Surrogate-model predictions

Task: estimate the surrogate HSE result for Zr replacing In neighboring an interstitial C atom in bixbyite In2O3 in Ia-3.
Answer: association energy (positive if bound) for (Zr_{In}-C_{i})⁵⁺ formed from Zr_{In}⁺ + C_{i}⁴⁺ -1.38 eV

Q: What does ML-predicted HSE give for Cd replacing Hf neighboring S replacing O in monoclinic HfO2 in P2_1/c?
A: The association energy (positive if bound) for neutral defects is 3.74 eV.

Q: What does ML-HSE give for substitutional Pd neighboring an interstitial Na atom in Si (remark: shallow levels aren't counted)?
A: The (+/0) defect level above the top of the valence band is 0.52 eV.

Q: What does ML-estimated HSE give for I replacing O neighboring P replacing Si in α-quartz SiO2 in P3_221 (remark: shallow levels aren't counted)?
A: The (0/-) defect level below the bottom of the conduction band is 0.24 eV.

Task: estimate the estimated HSE result for Cl on C's site next to interstitial K in 3C-SiC in F-43m (remark: shallow levels aren't counted).
Answer: (+/0) defect level above the top of the valence band 2.05 eV

Q: What does estimated HSE give for B replacing Al neighboring Se replacing N in AlN (remark: shallow levels aren't counted)?
A: The (4+/+) defect level above the top of the valence band is 0.17 eV.

Task: estimate the surrogate HSE result for Li replacing Al neighboring W replacing Al in alpha-Al2O3 in R-3c.
Answer: association energy (positive if bound) for neutral defects 8 eV

Q: What does ML-HSE give for Zr interstitial migration in ZnSe (+1 charge state)?
A: The migration barrier is 1.47 eV.

Q: What does ML-HSE give for an interstitial Cl atom neighboring an interstitial F atom in monoclinic ZrO2 in P2_1/c (remark: shallow levels aren't counted)?
A: The (+/0) defect level below the bottom of the conduction band is 3.67 eV.

Q: What does ML-estimated HSE give for Ti replacing Ga neighboring an interstitial Cr atom in GaP?
A: The association energy (positive if bound) for neutral defects is 0.67 eV.

Task: estimate the ML-predicted HSE result for Be replacing Hf neighboring Mg replacing Zr in ordered Hf0.5Zr0.5O2 in Pc (an ordered alloy) (remark: shallow levels aren't counted).
Answer: (2-/4-) defect level above the top of the valence band 1.92 eV